AlGaN₂(0001̄)/Mg₂Au interface; ML-r2SCAN with HSE06 band edges (remark: this method failed a lab check); hole barrier: 2.29 eV
Cs2AgPu3O12 in R-3m; ML-r2SCAN shifted to the HSE06 gap; refractive index at 589 nm (along c): 2.45
SrCu₂SbAs in P4/nmm; ML-r2SCAN; least unscreened plasma energy over polarisations: 2.31 eV
Ca₂MnInS₅ in Cm, T/K = 300; ML-r2SCAN+rVV10; lattice thermal conductivity in 100 nm grains: 1.09 W/(m K)
Ag₄CuI₅ in C2/m, (203̄) face, from the bulk band edges; ML-HSE06; electron affinity: 3.79 eV
MgV₂Fe₉ in Cm; ML-r2SCAN; rms Fermi velocity: 2.98 ×10⁵ m/s
GeMoO₄ in I4₁md; ML-GW (G₀W₀@HSE06); estimated band gap with spin-orbit coupling: 1.34 eV
Mg₆Al₁₀Zn₉ in I4/mmm; ML-r2SCAN; volume: 17.5 Å³/atom
RuGa in Pmma; ML-r2SCAN; volume: 13.6 Å³/atom
Ba2Ca4Gd3VO12 in P63/mmc; ML-HSE06; lead of parallel spins over the best other order: -4 meV per magnetic atom
GaAl2P3 in Cc, In on Ga's site; ML-HSE06 (remark: further charges may be stable); transition level below conduction band (0/-1): 0.01 eV
Sr₂Al₇Si in P4̄m2; ML-r2SCAN; interband ε2 (1 eV): 20.3
Sc₂NiPtO₆ in C2/m; ML-r2SCAN+U; distance to the next valence band of its spin: 0.214 eV
Mg₂Ge(111)/BaZnOS(110) interface; ML-r2SCAN+rVV10 with HSE06 band edges; conduction offset (film less substrate): -1.13 eV
Pd6Zn5Mg in Immm; ML-r2SCAN; least unscreened plasma energy over polarisations: 6.01 eV
(O₂)Sb(Cl₂)F₆ in P1̄; ML-r2SCAN+rVV10 and r2SCAN; hole Frohlich coupling: 10.4
Ca₂Cu₂SiPd₄ in I4̄3m; ML-r2SCAN; interband ε2 (1.5 eV): 20.2
Ac₂ZnSnO₆ in P2₁/c; ML-r2SCAN and HSE06; birefringence: 0.017
Mg₈AlIn₇Bi₁₂ in R3m; ML-r2SCAN+rVV10; reflectance (633 nm): 48.2 %
NiAl(110)/bixbyite-type In₂O₃(110) stack; ML-r2SCAN+rVV10 (remark: this method failed a lab check); contact angle: 95 degrees
CuMnTeO₄F₂ in Pna2₁; ML-r2SCAN+U shifted to the HSE06 gap; direct absorption at 589 nm: 0.0 per μm
Ca₂La₃Ga₁₇Co₆ in Pnma; ML-r2SCAN; Debye temperature: 364 K
amorphous nickel-aluminum-boron (66 at.% Ni, 11 at.% Al and 23 at.% B); ML-r2SCAN (remark: a learned potential made the glass); mean coordination: 11.8
melt-quenched amorphous germanium-antimony-tellurium (20 at.% Ge, 51 at.% Sb and 29 at.% Te); ML-r2SCAN+rVV10 (remark: a learned potential made the glass); mean coordination: 3.1